Estimates for ideal, clean interfaces

trigonal MgCl2(0001)/orthorhombic Cu2MgSiSe4(110) by ML-estimated r²SCAN+rVV10 => work of separation 0.18 J m-2
Cmcm ZrSi2(010) on Pnna GeAsSe(001) by ML-estimated r²SCAN+rVV10 (remark: this method failed a lab check: work of separation) => work of separation 2.14 J m-2
orthorhombic Ti9Se2(100)/monoclinic NdNbO4(22-1) by ML-estimated r²SCAN+rVV10 (remark: this method failed a lab check: work of separation) => work of separation 2.47 J m-2
tetragonal Ba3In2O6(001)/tetragonal CuGaS2(110) by ML-estimated r²SCAN+rVV10 => work of separation 0.54 J m-2
cubic BaNbO3(111)/HfO2(210) [Pca21] by ML-estimated r²SCAN+rVV10 (remark: this method failed a lab check: work of separation) => work of separation 2.13 J m-2
hexagonal Ti(10-11)/cubic TbAs(100) by ML-estimated r²SCAN+rVV10 => work of separation 2.59 J m-2
hexagonal Co(10-10)/trigonal TiSe2(0001) by ML-estimated r²SCAN+rVV10 => work of separation 1.29 J m-2
cubic Ti2C(111)/TaN(10-10) [P-62m] by ML-estimated r²SCAN+rVV10 => work of separation 6.28 J m-2
hexagonal NbSi2(0001)/cubic SrS(100) by ML-estimated r²SCAN+rVV10 (remark: this method failed a lab check: work of separation) => work of separation 1.14 J m-2
hexagonal Ru(0001)/tetragonal NbAs(103) by ML-estimated r²SCAN+rVV10 => work of separation 3.49 J m-2
R-3m Pt2Te3(0001) on Pm-3m TmTl(111) by ML-estimated r²SCAN+rVV10 => work of separation 1.65 J m-2
tetragonal BaTe3(100)/rhombohedral RbLaSe2(0001) by ML-estimated r²SCAN+rVV10 => work of separation 0.32 J m-2
P63/mmc Ti(0001) on Pnma PdSi(111) by ML-estimated r²SCAN+rVV10 => work of separation 4.29 J m-2
hexagonal Hf5Ge3(10-10)/orthorhombic NdGaO3(001) by ML-estimated r²SCAN+rVV10 (remark: this method failed a lab check: work of separation) => work of separation 3.12 J m-2
trigonal MgAl2C2(0001)/trigonal BaZnO2(0001) by ML-estimated r²SCAN+rVV10 => work of separation 1.24 J m-2
Pna21 BeSiN2(010) on P63/mmc K3P(0001) by ML-estimated r²SCAN+rVV10 => work of separation 0.69 J m-2